# Machine-learning estimates for materials that may not exist (not first-principles results)

With ML-r²SCAN+rVV10, we obtain for the (111̄) face of SnCdLi₂S₃Se in Cm a surface energy of 0.5 J/m^2.